According to ML-DFT (r2SCAN), tetragonal Ti2NiFeSb2 in No. 122 has a max. polar LO freq. of 334 cm⁻¹.
At the ML-r2SCAN and r2SCAN+rVV10 level, tetragonal CsTlCl4 in No. 88 shows a max. polar LO freq. of 306 cm⁻¹.
According to ML-r2SCAN+rVV10 and r2SCAN, AgZnInSe3 in Cm has a max. polar LO freq. of 245 cm⁻¹.
According to ML-DFT (r2SCAN), tetragonal CdSiN2 in No. 122 has a max. polar LO freq. of 969 cm⁻¹.
According to ML-DFT (r2SCAN), monoclinic ZnMgS2 in No. 8 has a max. polar LO freq. of 414 cm⁻¹.
According to ML-r2SCAN+U and HSE06, rhombohedral MnMoF6 in No. 148 has a max. polar LO freq. of 647 cm⁻¹.
According to ML-r2SCAN+rVV10 and r2SCAN, MoO2F2 in Cc has a max. polar LO freq. of 1049 cm⁻¹.
According to ML-DFT (r2SCAN), rhombohedral BaMg3(CO3)4 in No. 155 has a max. polar LO freq. of 1630 cm⁻¹.
According to ML-DFT (r2SCAN), triclinic SrS2O7 in No. 2 has a max. polar LO freq. of 1359 cm⁻¹.
At the ML-r2SCAN and r2SCAN+rVV10 level, orthorhombic K2NaInP2 in No. 72 shows a max. polar LO freq. of 295 cm⁻¹.
At the ML-r2SCAN+rVV10 and r2SCAN level, tetragonal RbIn(NH2)4 in No. 85 shows a max. polar LO freq. of 3683 cm⁻¹.
At the ML-r2SCAN and r2SCAN+rVV10 level, trigonal TmAgAs2Se6 in No. 163 shows a max. polar LO freq. of 283 cm⁻¹.